Surrogate-model predictions

When P4/mmm TiAlN2(110) [rock salt (100)] on I4/mmm Ca4Bi2O(001) is calculated with ML-predicted r2SCAN+rVV10 (remark: this method failed a lab check: work of separation), the work of separation is 0.65 J/m². We ran ML-predicted r2SCAN+rVV10 on tetragonal TiAl(110) on a fcc Pb(111) substrate and found that its work of separation is 1.73 J/m². When Pt(111) on Li-ended LiAlO2(101) (γ-LiAlO2 structure) is calculated with ML-predicted r2SCAN+rVV10 (remark: this method failed a lab check: a work of adhesion's change between two substrates), the work of separation is 0.82 J/m². When Cmcm V2B3(010) on R-3 NaBiO3(0001) is calculated with ML-predicted r2SCAN+rVV10 (remark: this method failed a lab check: work of separation), the work of separation is 5.52 J/m².